Estimated by a model fitted to DFT

compound	method	interface separation energy [J/m2]
tetragonal Cr₅B₃ (001)/trigonal SiTe₂ (011̄1) stack	surrogate r2SCAN+rVV10	3.93
Fm-3m PbTe(100) on P4/mmm K2PdCl4(001)	surrogate r2SCAN+rVV10	0.23